Machine-learning estimates, not calculations

| Formula | Method | Remark | Work of separation [J/m²] |
|---|---|---|---|
| Fm-3m SrSe(100) on Fm-3m CdO(100) | estimated r2SCAN+rVV10 | - | 0.71 |
| Pd2Si(10-10)/Hf3AlN(021) interface | estimated r2SCAN+rVV10 | - | 3.99 |
| V6Si5(110)/Sr(10-10) interface | estimated r2SCAN+rVV10 | - | 2.15 |
| PaAs(100)/YCuS2(100) interface | estimated r2SCAN+rVV10 | this method failed a lab check: work of separation | 1.14 |
| TiSb2(110)/Co2MnGa(110) interface | estimated r2SCAN+rVV10 | - | 2.62 |
| TbTe(100)/BaZnO2(01-12) interface | estimated r2SCAN+rVV10 | this method failed a lab check: work of separation | 1.15 |
| hexagonal C(0001)/Zr3O(0001) interface | estimated r2SCAN+rVV10 | - | 1.51 |
| Ni3Si(100)/PbBr2(100) interface | estimated r2SCAN+rVV10 | this method failed a lab check: work of separation | 1.14 |
| P63/mmc Ti2GaC(0001) on Fm-3m ZrO2(111) | estimated r2SCAN+rVV10 | this method failed a lab check: work of separation | 2.51 |
| Fd-3m TiW(111) [bcc (111)] on P-3m1 Pr2O2Se(01-11) | estimated r2SCAN+rVV10 | this method failed a lab check: work of separation | 1.92 |
| La2BiO2(103)/Nb2GaC(0001) interface | estimated r2SCAN+rVV10 | - | 2.35 |
| ThNi2(10-10)/BaCu2Se2(001) interface | estimated r2SCAN+rVV10 | this method failed a lab check: work of separation | 2.74 |
| Cu3VSe4(110)/PbTe(110) interface | estimated r2SCAN+rVV10 | - | 0.72 |
| CuAu3(110)/HoTe(100) interface | estimated r2SCAN+rVV10 | - | 1.96 |
| P21/c Ba2TiO4(001) on P63mc PbI2(0001) [4H polytype] | estimated r2SCAN+rVV10 | - | 0.34 |
| CuAl(001)/PbS(100) interface | estimated r2SCAN+rVV10 | this method failed a lab check: work of separation | 1.37 |